β-Al1.5In0.5O3/β-Al0.75In0.5Ga0.75O3 on β-Al0.5Ga1.5O3(001) by an ML model of a dielectric-dependent hybrid + SOC (remark: this method failed a lab check) → conduction-band offset (second layer minus the first layer) -0.78 eV
BaTiO3/YAlO3 heterojunction, pseudomorphic on SrTiO3(001) by an ML model of a dielectric-dependent hybrid + SOC (remark: this method failed a lab check) → conduction-band offset (second layer minus the first layer) 3.31 eV
K0.5Ag0.5SbO3/NaTaO3 heterojunction, pseudomorphic on LaGaO3(001) by an ML model of a dielectric-dependent hybrid + SOC (remark: this method failed a lab check) → conduction-band offset (second layer minus the first layer) 2.53 eV
K0.5Na0.5TaO3/CaSnO3 heterojunction, pseudomorphic on BaSnO3(001) by an ML model of a dielectric-dependent hybrid + SOC (remark: this method failed a lab check) → conduction-band offset (second layer minus the first layer) 0.00 eV
LaSc0.5Y0.5O3/BaTi0.75Ge0.25O3 heterojunction, pseudomorphic on KNbO3(001) by an ML model of a dielectric-dependent hybrid + SOC (remark: this method failed a lab check) → conduction-band offset (second layer minus the first layer) -3.14 eV
SrSnO3/LaGaO3 on SrTiO3(001) by an ML model of a dielectric-dependent hybrid + SOC (remark: this method failed a lab check) → conduction-band offset (second layer minus the first layer) 1.69 eV
PbHf0.25Sn0.75O3/NaTaO3 heterojunction, pseudomorphic on KTa0.5Nb0.5O3(001) by an ML model of a dielectric-dependent hybrid + SOC (remark: this method failed a lab check) → conduction-band offset (second layer minus the first layer) 0.10 eV
AgTaO3/SrZr0.75Sn0.25O3 heterojunction, pseudomorphic on NaSbO3(001) by an ML model of a dielectric-dependent hybrid + SOC (remark: this method failed a lab check) → conduction-band offset (second layer minus the first layer) 2.03 eV
AgSbO3/La0.5Bi0.5Lu0.5Y0.5O3 heterojunction, pseudomorphic on KTaO3(001) by an ML model of a dielectric-dependent hybrid + SOC (remark: this method failed a lab check) → conduction-band offset (second layer minus the first layer) 3.34 eV
KSbO3/KTa0.75Nb0.25O3 on LaAl0.5Lu0.5O3(001) by an ML model of a dielectric-dependent hybrid + SOC (remark: this method failed a lab check) → conduction-band offset (second layer minus the first layer) 2.23 eV
β-(Al0.375Ga0.625)2O3/β-AlGaO3 heterojunction, pseudomorphic on β-Al0.5In0.25Ga1.25O3(001) by an ML model of a dielectric-dependent hybrid + SOC (remark: this method failed a lab check) → conduction-band offset (second layer minus the first layer) 0.26 eV
LaScO3/LaAl0.5In0.5O3 heterojunction, pseudomorphic on K0.5Ag0.5Nb0.75Sb0.25O3(001) by an ML model of a dielectric-dependent hybrid + SOC (remark: this method failed a lab check) → conduction-band offset (second layer minus the first layer) 0.03 eV
BiGaO3/LaGaO3 heterojunction, pseudomorphic on SrTiO3(001) by an ML model of a dielectric-dependent hybrid + SOC (remark: this method failed a lab check) → conduction-band offset (second layer minus the first layer) 1.52 eV
La0.5Y0.5Al0.5In0.5O3/NaSbO3 heterojunction, pseudomorphic on LaAlO3(001) by an ML model of a dielectric-dependent hybrid + SOC (remark: this method failed a lab check) → conduction-band offset (second layer minus the first layer) -3.30 eV
SrZr0.25Sn0.75O3/Ba0.5Sr0.5ZrO3 heterojunction, pseudomorphic on NdScO3(001) by an ML model of a dielectric-dependent hybrid + SOC (remark: this method failed a lab check) → conduction-band offset (second layer minus the first layer) 0.22 eV
La0.5Y0.5Al0.25Sc0.75O3/AgTa0.5Sb0.5O3 on KTaO3(001) by an ML model of a dielectric-dependent hybrid + SOC (remark: this method failed a lab check) → conduction-band offset (second layer minus the first layer) -2.37 eV
PbTiO3/SrZr0.5Sn0.5O3 heterojunction, pseudomorphic on BaTi0.25Ge0.75O3(001) by an ML model of a dielectric-dependent hybrid + SOC (remark: this method failed a lab check) → conduction-band offset (second layer minus the first layer) 2.75 eV
β-AlIn0.25Ga0.75O3/β-Al1.5In0.25Ga0.25O3 heterojunction, pseudomorphic on β-Ga2O3(−201) by an ML model of a dielectric-dependent hybrid + SOC (remark: this method failed a lab check) → conduction-band offset (second layer minus the first layer) 0.38 eV
Sr0.5Pb0.5Zr0.75Hf0.25O3/NaTa0.5Sb0.5O3 on SrTiO3(001) by an ML model of a dielectric-dependent hybrid + SOC (remark: this method failed a lab check) → conduction-band offset (second layer minus the first layer) -0.20 eV
LaAl0.5Lu0.5O3/NaTaO3 heterojunction, pseudomorphic on PrScO3(001) by an ML model of a dielectric-dependent hybrid + SOC (remark: this method failed a lab check) → conduction-band offset (second layer minus the first layer) -2.67 eV
β-(In0.125Ga0.875)2O3/β-Al0.25In0.25Ga1.5O3 heterojunction, pseudomorphic on β-Al0.5Ga1.5O3(−201) by an ML model of a dielectric-dependent hybrid + SOC (remark: this method failed a lab check) → conduction-band offset (second layer minus the first layer) 0.16 eV
β-In0.25Ga1.75O3/β-Al0.75In0.5Ga0.75O3 on β-Al0.25In0.5Ga1.25O3(001) by an ML model of a dielectric-dependent hybrid + SOC (remark: this method failed a lab check) → conduction-band offset (second layer minus the first layer) 0.27 eV
β-Ga2O3/β-AlGaO3 heterojunction, pseudomorphic on β-Al1.25In0.5Ga0.25O3(−201) by an ML model of a dielectric-dependent hybrid + SOC (remark: this method failed a lab check) → conduction-band offset (second layer minus the first layer) 0.82 eV
LaScO3/K0.5Ag0.5TaO3 heterojunction, pseudomorphic on PrScO3(001) by an ML model of a dielectric-dependent hybrid + SOC (remark: this method failed a lab check) → conduction-band offset (second layer minus the first layer) -2.42 eV